Compound, Space group, Functional, Modulus of rigidity [GPa]
CuAu3Al2, #12, ML-r²SCAN, 36.4
Sc6Ga9PdO10, #38, ML-r²SCAN, 60
Gd4Ti2SnB2O15, #36, ML-GGA-PBEsol, 72
Rb3SmSb2, Ibam, ML-r2SCAN+rVV10, 5.9
AgHfNb2S4, R-3m, ML-r²SCAN, 36.7
Hg5Te4S, #160, ML-r²SCAN, 13.1
RbGaP2O7, #14, ML-r2SCAN+U, 42.8
LaTiO3Br, #2, ML-r²SCAN, 29.6
Co3RhTe8, C2/m, ML-r2SCAN+rVV10, 22.9
Ti4YC5, #71, ML-r²SCAN, 151
Sb6H, #2, ML-r²SCAN, 10.6
KBeAlAsP, Imm2, ML-r2SCAN+rVV10, 28.7
CaPd4Al3, R-3m, ML-r²SCAN, 39.6
SrZrSe3, #161, ML-r²SCAN, 20.7
Zn4Ga2Al3, #156, ML-r²SCAN, 19.9
Ho3Pt4Al7, #12, ML-r²SCAN, 51